{"compound": "orthorhombic B4Si", "space_group": "Cmc2_1, #36", "method": "ML-r2SCAN meta-GGA", "maximum shear piezoelectric coefficient d [pC/N]": 1.93}
{"compound": "orthorhombic FeGe2Ir3Ni2Zr", "space_group": "Pca2_1, #29", "method": "ML-r2SCAN meta-GGA", "interband imaginary permittivity ε″ at 2 eV": 25.0}